# A fitted model's guesses (not first-principles results)

We ran ML-r2SCAN with HSE06 band edges on Al on Sn's site in RbSn2(PO4)3 (space group R-3) (in the growth that favours it most) (remark: further charges may be stable) and found that its formation energy (EF = Eg/2) is 0.54 eV. When substitutional carbon on the antimony site (CSb) in ordered In₀.₇₅Al₀.₂₅Sb (space group P4̄3m, #215) (in the growth that favours it most) is calculated with ML-r2SCAN+rVV10 with HSE06 band edges (remark: further charges may be stable), the formation energy (EF = Eg/2) is 2.62 eV. When hydrogen at an interstitial site (Hᵢ) in ordered Mg₀.₂₅Hg₀.₅Cd₀.₂₅Se (space group I4̄2m, #121) is calculated with an ML model of the study of a defect (r2SCAN+rVV10, against HSE06's band edges) (remark: further charges may be stable), the defect formation energy for a midgap Fermi level, minimized over the allowed atomic chemical potentials is 0.93 eV. When interstitial O in NiV2O6 (space group C2/m) (in the growth that favours it most) is calculated with ML-r2SCAN with HSE06 band edges (remark: further charges may be stable), the formation energy (EF = Eg/2) is 2.61 eV. We ran an ML model of the study of a defect (r2SCAN+rVV10, against HSE06's band edges, with one trapped carrier's self-interaction removed) on N on S's site in PbS (space group Fm-3m) (remark: further charges may be stable) and found that its defect formation energy for a midgap Fermi level, minimized over the allowed atomic chemical potentials is 2.79 eV. We ran an ML model of the study of a defect (r2SCAN, against HSE06's band edges) on interstitial Cl in CaTiO3 (space group Pnma) (remark: further charges may be stable) and found that its defect formation energy for a midgap Fermi level, minimized over the allowed atomic chemical potentials is 5.72 eV. We ran ML-r2SCAN with HSE06 band edges on a tantalum-on-silicon antisite (TaSi) in Sr₃Ta₆Si₄O₂₆ (space group P6̄2m, #189) (in the growth that favours it most) (remark: further charges may be stable) and found that its formation energy (EF = Eg/2) is -0.30 eV. When substitutional molybdenum on the vanadium site (Mo_V) in Zn₂V₂O₇ (space group C2/c, #15) is calculated with an ML model of the study of a defect (r2SCAN, against HSE06's band edges, with one trapped carrier's self-interaction removed) (remark: further charges may be stable), the defect formation energy for a midgap Fermi level, minimized over the allowed atomic chemical potentials is -0.67 eV.